Estimates, from a fitted model

For each compound: ML-estimated dielectric constant; ML-estimated coefficient of thermal conductivity [W/(m K)]
Ba₁.₉₂Pb₀.₀₈YbNbCe₀.₀₁₈O₆.₀₃₆ is 36.9 2.76
CoRu3O6 is 15.0 8.4
Be₀.₃Mg₀.₇O is 9.5 19.0
Pnma SmTiNbO6 is 37.6 1.97
H₂MnO₃ is 11.7 3.62
Fe₁.₈Ga₀.₂O₃ is 20.2 7.7
SmSbBi2O6 is 27.9 1.05
Sr₂.₉Ba₀.₁Ga₃N₅ is 17.1 3.35
Cl₁₃Cs₄KSn₂ is 6.3 0.68
KO₈P₂Ta is 11.4 3.03
C₃Ca₃Co₂Er₂O₁₅ is 11.6 2.29
CsNbO8N2 is 9.8 1.26
Ba₃Br₃Cl₁₁Zr₂ is 9.8 0.59
Ca₂CuO₇Si₂ is 9.4 3.37
Be₄Br₆O₁₉ is 5.7 2.91
Ag₂Te₀.₃Se₀.₇ is 19.0 0.267
CoNi2AgF7 is 6.1 2.21
Sr2LaPO6 is 15.0 1.77
TmTiNbO6 is 25.0 2.15
Nd₂O₉Si₃ is 9.6 1.87
NbNdO₆Sr₂ is 30.7 1.82
Ce₂O₈VY is 17.4 3.80
cubic Ba₀.₅Ca₁.₅InNbLa₀.₀₃₆O₆.₀₅₄ (Fm-3m, no. 225) is 30.4 2.21